Formula; Symmetry; Case; Functional; Remark; Result
Ca4Sb2O(001) (I4/mmm)/CaWO4(001) (I41/a) interface; -; -; ML-r2SCAN+rVV10 with HSE06 band edges; -; valence band offset Ev(Ca4Sb2O) − Ev(CaWO4) 4.82 eV
Cu6 Mn11 O27 Si2; P21/c, monoclinic; -; ML-r2SCAN+U and HSE06; -; low-frequency dielectric constant 12.7
H20PdW3C32O20; P21, monoclinic; -; ML-HSE06 hybrid DFT; -; predicted band gap 2.89 eV
Ni4Hg2Ga3; I4/mmm; (100) surface; ML-r2SCAN meta-GGA; -; WF 4.47 eV
I4/mmm In(101) on P41212 TeO2(101); -; -; ML-r2SCAN+rVV10 with HSE06 band edges; this method failed a lab check; n-type barrier height 1.33 eV
Cl3 Sb1 Si6; Cmc21, orthorhombic; -; ML-HSEsol; -; low-frequency dielectric constant 8.4
1L-SnS in contact with Pt3Sn(111); -; -; ML-r2SCAN+rVV10; -; rigid work of separation 1.67 J/m²
Co2 H3 Mn4 Sc3; C2/m, monoclinic; -; ML-GGA-PBEsol; -; compression modulus 152 GPa
1L-BiOCl in contact with Au(110); -; -; ML-r2SCAN+rVV10; -; rigid work of separation 0.44 J/m²
Ba4 Se16 Ti3 V1; P4/nbm, tetragonal; single Se ↔ V site swap, charge: 0; ML-r2SCAN meta-GGA; -; antisite pair formation energy (nearby sites) 2.82 eV
O4 Sn1 Zr1 (061) surface; Cmmm, orthorhombic; -; ML-r2SCAN meta-GGA; -; ionisation energy 7.32 eV
Ni2 O3 Sr1 (01-12) surface; P-3m1, trigonal; -; ML-r2SCAN meta-GGA; -; ionisation energy 3.43 eV
RaCaTe2; R-3m; -; ML-r2SCAN+rVV10; -; average electron effective mass 0.39 m_e
Cd4 Ge1 S2; I-42d, tetragonal; neutral sulfur-site vacancy (VS), S-rich chemical potentials; ML-r2SCAN+rVV10; -; defect formation enthalpy ΔHf 2.76 eV
O7 Os2 Rb2 Sr1; I4/mmm, tetragonal; -; ML-r2SCAN meta-GGA; -; hole effective mass mp* 2.44 m_e
Mn2NiTe4 (2L); -; -; ML-r2SCAN+rVV10; this method failed a lab check; interfacial work of separation 0.499 J/m²